Y2Mg2Zn (P4/mbm)
functional: ML-r2SCAN
CIELAB lightness: 82

BaY₂S₄ (barium yttrium sulfide) (Pnma), at 300 K
functional: ML-r²SCAN+rVV10
median relaxation time of heat-carrying phonons: 14 ps

NiCa₁₄FeO₁₆ (nickel calcium iron oxide) (Pmmm)
functional: ML-r²SCAN+U
elastic constant C13: 73 GPa

Y₂Rh₂As (yttrium rhodium arsenide) (Immm)
functional: ML-r2SCAN
total DOS at the Fermi energy: 0.43 per eV per atom

NaLi₂Y₂LuW₆O₂₄ (P1̄)
functional: ML-r²SCAN shifted to the HSE06 gap
n(589 nm): 2.1

Sc8Si3O4N (P63mc)
functional: ML-r2SCAN
elastic constant C44: 94 GPa

Pnma Co2Si(101) on Ia-3 Lu2O3(110)
functional: ML-r²SCAN+rVV10 with HSE06 band edges
remark: this method failed a lab check
p-type SBH: 3.6 eV

NaPt₃O₄ (sodium platinum oxide) (Pm3̄n)
functional: ML-r2SCAN
ρ: 12 g/cc

Ba-Au-Sn compound Ba₃Au₂Sn₇ (Cmmm)
functional: ML-r2SCAN
optical reflectivity R at 450 nm: 54 %

Mg2BiGaS5 (Cmc21)
functional: ML-r²SCAN and r²SCAN+rVV10
ionic dielectric constant: 14

Ti-Ag-Pd-Ru compound Ti₂Ag₂PdRu₃ (P4mm)
functional: ML-r2SCAN
ε2^inter(0.5 eV): 54

Cs2In2P2O (C2/m)
functional: ML-r²SCAN+rVV10
effective mass of holes in the c direction: 3.0 m_e

Mg-In-Pd compound Mg₂InPd₉ (P4/mmm)
functional: ML-r2SCAN
elastic constant C11: 170 GPa

BaCoSeO₅ (C2/c)
functional: ML-HSE06
sub-bandgap reflectance: 0.08

La6BiTe5 (C2/m)
functional: ML-r²SCAN+rVV10
ρ0 × λ: 19 ×10⁻¹⁶ Ω m²

Na6Te2C2S3O (P-1)
functional: ML-r²SCAN+rVV10
predicted minimum direct band gap: 2.3 eV

Mg₂CuRhWO₉ (Aea2)
functional: ML-r2SCAN
elastic constant C33: 260 GPa

Zr2Te (C2/m)
functional: ML-r²SCAN+rVV10
imaginary permittivity ε″ at 633 nm: 18

PdGeSe₃ (C2/m), vacancy on the Se sublattice, in the growth that favours it most
functional: ML-r²SCAN+rVV10 with HSE06 band edges
remark: further charges may be stable
formation energy at the VBM for charge state -1: 2.8 eV

HfF₄ (hafnium tetrafluoride) (P2₁/c)
functional: ML-r2SCAN
energy separation between the two highest valence bands: 0.00 eV

Au(001) in contact with TiO2-terminated cubic perovskite-structured SrTiO₃(001)
functional: ML-r²SCAN+rVV10
interface spacing: 2.4 Å

RbAlCl4 (Pnma)
functional: ML-HSE06
sub-bandgap reflectance: 0.045

FeSi₃Se (Pm3̄m)
functional: ML-r²SCAN shifted to the HSE06 gap
coefficient of direct absorption for 589 nm light: 13 per μm

YScO2(O2) (P2/c)
functional: ML-r2SCAN
hole effective mass including the polaron correction: 5 m_e

ZrCoWP (P4/nmm)
functional: ML-r2SCAN
electronic DOS at the Fermi energy: 0.48 per eV per atom

AgZn₂GaS₄ (silver zinc gallium sulfide) (Pmn2₁), neutral vacancy on the S sublattice
functional: ML-r²SCAN+rVV10
net magnetic moment of the vacancy supercell relative to the pristine supercell: 0.00 μ_B

Cs2AgTaS4 (Fddd)
functional: ML-r²SCAN+rVV10 and r²SCAN
hole effective mass including the polaron correction: 5 m_e

MgScAgPt9 (P4/mmm)
functional: ML-r2SCAN
opaque-surface solar absorptance α_sol: 32 %

Y₂InAs (yttrium indium arsenide) (P6₃/mmc)
functional: ML-r²SCAN+rVV10
ε2^inter(3 eV): 10

CaBi₂SiO₆ (P4₂/mcm)
functional: ML-HSE06
predicted minimum direct band gap: 2.9 eV

Ba₂RuF₈ (barium ruthenium fluoride) (C2/m)
functional: ML-r2SCAN
E(VB) − E(VB−1) in the spin channel of the valence-band maximum: 0.66 eV

Ga-Au-Zn compound Ga₃Au₃Zn₂ (Immm)
functional: ML-r2SCAN
elastic constant C66: 23 GPa